Surrogate-model predictions

Compound & Functional & Remark & Result \\
\hline
Ta2AlC(0001) [P63/mmc] on LaAlO3(11-20) [R-3c] & surrogate r2SCAN+rVV10 & this method failed a lab check: work of separation & work of separation (WoS) 2.1 J m-2 \\
Te2O5(10-1) [P21] on PdF4(100) [Fdd2] & surrogate r2SCAN+rVV10 & - & work of separation (WoS) 0.9 J m-2 \\
F-43m CdS(111)A on P-62m CaAgP(10-10) & surrogate r2SCAN+rVV10 & - & work of separation (WoS) 1.5 J m-2 \\
Zr2InN(0001) [P63/mmc] on BaAgP(11-20) [P63/mmc] & surrogate r2SCAN+rVV10 & this method failed a lab check: work of separation & work of separation (WoS) 2.4 J m-2 \\
Fd-3m HfMo2(110) on Fd-3m PrPt2(110) & surrogate r2SCAN+rVV10 & - & work of separation (WoS) 4.7 J m-2 \\
ScN(100) [Fm-3m] on Cu2CdSnTe4(001) [I-42m] & surrogate r2SCAN+rVV10 & - & work of separation (WoS) 0.9 J m-2 \\
Zn(0001) on TiO2(101) (anatase structure) & surrogate r2SCAN+rVV10 & this method failed a lab check: a work of adhesion's change between two substrates & interfacial cleavage energy 0.6 J m-2 \\
P6/mmm ThIr5(11-21) on R-3c Ga2O3(10-11) & surrogate r2SCAN+rVV10 & this method failed a lab check: work of separation & work of separation (WoS) 2.5 J m-2 \\